Estimates, from a fitted model

# ML-estimated bulk modulus K [GPa]; ML-estimated thermal conductivity [W/(m K)]; ML-estimated modulus of rigidity [GPa]; ML-estimated highest Raman-active frequency [wavenumbers]; ML-estimated volume per atom [Å³/atom]
Li3Fe3CoPtO8 is 150 3.7 64 640 9.7
B₂Mo₂S is 210 24 111 710 11.7
YTi3Co2O7 is 160 2.2 79 660 11.1
Hg₃K₂S₄ is 26 0.61 12.4 340 26
Ta₂YbGe₂ is 130 10 65 280 18.6
K2PdBr6 is 16 0.78 6.7 260 30
PdBa₂O₄ is 90 1.9 40.5 580 16.4
RuCu₂K₃F₁₄ is 22 1.3 10.8 670 14.8
IrCe₃C₄ is 130 3.8 61 900 15.8
Ba₀.₄Fe₀.₆O is 90 2.2 42.2 550 14.5
Ru₂C (P6₃/mmc, #194) is 310 20 122 650 11.1
V0.98P0.02S2 is 52 5.1 27.4 420 17.5
Pt₀.₁₆Au₀.₈₄ is 190 160 33.9 160 16.6
FeSBr is 22 4.7 14.2 430 22
Au₀.₂₇Pd₀.₇₃Te₂ is 62 13 24.8 180 25
CoTa₃.₂Nb₀.₈Se₈ is 80 1.9 45.0 300 19.7
Nb₂AsO₆ (P2₁/c, #14) is 100 2.3 55 950 12.5
Ba2K is 6.8 8 3.30 110 66
Ga₀.₈₂In₁.₁₈O₃ is 190 14 76 680 11.8
Hf3TiO8 is 180 3.2 95 800 11.3
Al₀.₂₄Fe₀.₇₆O₂H is 150 5.8 70 1900 8.6
Sc₂B₃ is 170 60 148 770 11.1
TiEr₂O₄ is 140 3.2 65 640 13.1
Zn₂Zr₄O (Fd-3m, #227) is 130 5.6 64 460 17.4
P₀.₈Co₆.₃₂W₀.₈₀₉₆Rh₀.₀₇₀₄ is 230 7.4 94 380 11.3
KAlTe2 is 20 1.2 12.3 330 32
Mo₃C₂ is 330 23 163 730 11.5
Pd4O5 is 170 13 43.7 600 12.0
cobalt(III) bromide (CoBr₃) is 15 1.3 8.9 280 26
Co₂W₃C₀.₆₇As₀.₃₃ is 320 5.7 119 570 12.5
CeCo2Sb2 is 90 3.5 53 260 19.5
aluminum monoselenide (AlSe) is 30 14 18.1 440 24